Predictions of a model fitted to DFT for materials that may not exist (not calculations):

[ML-r2SCAN] YWN₃ (yttrium tungsten nitride) in C2/c, No. 15 (remark: without LO-TO splitting): highest phonon wavenumber at q = 0 (without LO–TO splitting) = 1029 cm⁻¹